Predictions of a model fitted to DFT for real and hypothetical materials:

[ML-r2SCAN meta-GGA] amorphous Si0.5Al0.5O0.89N0.57 (remark: a learned potential made the glass): energy of formation (E_form) = -2.22 eV per atom
[ML-r2SCAN+D3] amorphous Ga64Ge18Sb11S7 (remark: a learned potential made the glass): energy of formation (E_form) = -0.28 eV per atom
[ML-r2SCAN meta-GGA] amorphous Si85Sc15 oxynitride with 36% N (remark: a learned potential made the glass): energy of formation (E_form) = -2.26 eV per atom
[ML-r2SCAN+D3] amorphous As0.25S0.75 (remark: a learned potential made the glass): energy of formation (E_form) = 0.00 eV per atom
[ML-r2SCAN+D3] amorphous Te47Sb25C23S5 (remark: a learned potential made the glass): energy of formation (E_form) = -0.18 eV per atom
[ML-r2SCAN+D3] amorphous Se80Sb12Ge8 (remark: a learned potential made the glass): energy of formation (E_form) = -0.04 eV per atom
[ML-r2SCAN meta-GGA] amorphous Si68Al18W7Y7 oxynitride with 28% N (remark: a learned potential made the glass): energy of formation (E_form) = -2.36 eV per atom
[ML-r2SCAN meta-GGA] amorphous Al2O3-SrO-SiO2 (31.8 mol% SrO and 16.7 mol% SiO2, balance Al2O3) (remark: a learned potential made the glass): energy of formation (E_form) = -3.18 eV per atom
[ML-r2SCAN+D3] amorphous S70Ga18Ge8Sb4 (remark: a learned potential made the glass): energy of formation (E_form) = -0.34 eV per atom
[ML-r2SCAN meta-GGA] amorphous Mg47Si48Ti5 oxynitride with 28% N (remark: a learned potential made the glass): energy of formation (E_form) = -2.38 eV per atom
[ML-r2SCAN meta-GGA] amorphous Mn56Ga29Sc15 oxide (remark: a learned potential made the glass): energy of formation (E_form) = -2.14 eV per atom
[ML-r2SCAN+D3] amorphous Ge17Sb15Se68 (remark: a learned potential made the glass): energy of formation (E_form) = -0.16 eV per atom